Machine-learning estimates, not calculations

surrogate r²SCAN+rVV10 predicts that Ce(001)/YVO₄(100) (zircon structure) (remark: this method failed a lab check: a work of adhesion's change between two substrates) has an ideal work of separation of 1.78 J/m^2.
surrogate r²SCAN+rVV10 predicts that Fm-3m YH2(111) on Pm-3m FeCo(110) has an ideal work of separation of 2.34 J/m^2.
surrogate r²SCAN+rVV10 predicts that Re(0001) on S-ended Ti2SC(0001) (211 MAX structure) (remark: this method has passed no lab check, and failed one on pairs that react) has an ideal work of separation of 2.73 J/m^2.
surrogate r²SCAN+rVV10 gives a film of tetragonal Sn(100) on body-centered cubic Mo(100) an ideal work of separation of 3.8 J/m^2.
surrogate r²SCAN+rVV10 gives a film of cubic LaCd(110) on orthorhombic Ir₂Si(010) an ideal work of separation of 3.35 J/m^2.
surrogate r²SCAN+rVV10 predicts that a film of cubic SrHg(100) on tetragonal CuGaSe₂(110) (remark: this method failed a lab check: work of separation) has an ideal work of separation of 1.74 J/m^2.
surrogate r²SCAN+rVV10 predicts that a film of rhombohedral HgIn(011̄2) on tetragonal TmOI(001) (remark: this method failed a lab check: work of separation) has an ideal work of separation of 0.37 J/m^2.
surrogate r²SCAN+rVV10 predicts that a film of hexagonal Zr₅Si₃(101̄0) on tetragonal CuInS₂(110) (remark: this method failed a lab check: work of separation) has an ideal work of separation of 2.76 J/m^2.